Estimates, from a fitted model

GeH$_8$Si$_4$Br$_4$O$_2$ shows an ML-estimated atomic volume Ω of around 19.41 Å³.